- N3TiW in Cmcm: ML-r²SCAN, quasi-harmonic to first order mean linear thermal expansion coefficient at 300 K from r2SCAN 5.9 ×10⁻⁶ K⁻¹